## Sn7Cu [Fm-3m]
ML-DFT-r2SCAN results
cohesive energy: 3.17 eV atom⁻¹

## NiFe₄Sb₂Te₂ [Cm, No. 8]
ML-DFT-r2SCAN results
cohesive energy: 3.62 eV atom⁻¹

## Be₈Mg₂AsC₂N₃ [C2/m, No. 12]
ML-DFT-r2SCAN results
cohesive energy: 4.78 eV atom⁻¹

## ZnPdNiMg [F4̄3m, No. 216]
ML-DFT-r2SCAN results
cohesive energy: 3.37 eV atom⁻¹

## Pt₃Ca₆Sr₂O₁₄ [Pmmn, No. 59]
ML-DFT-r2SCAN results
cohesive energy: 5.26 eV atom⁻¹

## KCa8Zr2Te2 [C2/m]
ML-DFT-r2SCAN results
cohesive energy: 3.04 eV atom⁻¹

## Pd₉ZrY₂ [P4/mmm, No. 123]
ML-DFT-r2SCAN results
cohesive energy: 5.15 eV atom⁻¹

## Cr₂BeS₄ [C2/m, No. 12]
ML-DFT-r2SCAN results
cohesive energy: 4.26 eV atom⁻¹